Formula, Symmetry, System, Functional, Remark, Result
Sc3NiPd2Ca3, "P-62m, hexagonal", -, ML-r2SCAN, -, interband contribution to ε2 at 1.5 eV 19.3
CrPdSi, "P-62m, hexagonal", -, ML-r2SCAN, -, electronic density of states at the Fermi level N(EF) 0.352 per eV per atom
Zr5Zn2Cd3Si5F10, "R-3m, rhombohedral", -, "ML-r2SCAN, of the electrons alone, at long wavelengths", -, n_max − n_min 1.212
Ag3VTe4, "C2, monoclinic", -, ML-r2SCAN, -, cohesive energy Ec 2.98 eV per atom
BaNb2O6 (barium metaniobate), "Pbam, orthorhombic", -, ML-r2SCAN, -, Debye temperature from the mean phonon frequency 655 K
La6NbRuO14, "P21, monoclinic", T = 300 K, ML-r2SCAN+U, -, percentage of lattice thermal conductivity from wave-like tunnelling 29.8
Sn5O(PO4)6, "R-3, rhombohedral", "Sn_i defect, in the growth regime where the defect forms most readily", ML-r2SCAN with HSE06 band edges, further charges may be stable, "E_f(q = +2, EF = E_VBM) -3.60 eV"
Rh2Zn2Mo, P4/mbm, -, ML-r2SCAN, -, interband contribution to ε2 at 0.75 eV 43.5
GaB2Sb3, "Cc, monoclinic", "Ga_B defect, in the growth regime where the defect forms most readily", ML-r2SCAN+rVV10 with HSE06 band edges, further charges may be stable, "E_f(q = 0, EF = E_VBM) 0.18 eV"
Mn3P2 (trimanganese diphosphide), "P4/mbm, tetragonal", -, ML-r2SCAN, -, elastic constant C13 46 GPa
YCuAuAl, "P63mc, hexagonal", -, ML-r2SCAN, -, interband contribution to ε2 at 3 eV 10.9
Mn2Rh5PB2, "P4/mbm, tetragonal", -, ML-r2SCAN, -, density of states at the Fermi energy 0.241 per eV per atom
Sc2Ti3NbZn4Cu, Cm, -, ML-r2SCAN, -, largest principal plasma frequency 2.42 eV
Ta2Fe3B2, "C2/m, monoclinic", -, ML-r2SCAN, -, unscreened free-carrier plasma energy ħω_p 3.13 eV
La4Cu9SiTe6S13, "P1, triclinic", -, ML-r2SCAN+rVV10, -, density of states at the Fermi energy 0.224 per eV per atom
ZnSn, "P63/mmc, hexagonal", -, ML-r2SCAN, -, smallest intraband plasma frequency 8.03 eV